Surrogate-model predictions

## 4H-SiC, selenium at the carbon position next to a manganese interstitial defect
surrogate HSE06 results
binding energy for Se_C[2+] + Mn_i[2+] ⇌ (Se_C–Mn_i)[4+] (positive if bound): -1.86 eV